Estimated by a model fitted to DFT

BN, Pt(i)^+1, hexagonal; ML-predicted HSE06; migration barrier 0.38 eV